Formula	Symmetry	Method	Bulk modulus B [GPa]
Tb3Rh3Ga8	#71	ML-r2SCAN meta-GGA	109
Cs2Sc5S6	Pca21	ML-r2SCAN meta-GGA	38
FeSi9Al2	#123	ML-r2SCAN meta-GGA	109
YNiCu	#113	ML-r2SCAN meta-GGA	99
CaDy7Al21C23	#2	ML-DFT (PBEsol)	150
HfNi6Al6	#71	ML-r2SCAN meta-GGA	167
Mg10Ta3Nb18Au7	#38	ML-r2SCAN meta-GGA	127
LaGeTe6As5P2	#1	ML-r2SCAN meta-GGA	18